Machine-learning estimates, not calculations

* R-3m Bi(01-12) on Pbcn V2C(010): ML-estimated r2SCAN+rVV10 work of interfacial separation 2.64 J m-2
* Mo2C(111) (Pbcn)/AlF3(10-14) (R-3c) interface: ML-estimated r2SCAN+rVV10 (remark: this method failed a lab check: work of separation) work of interfacial separation 0.87 J m-2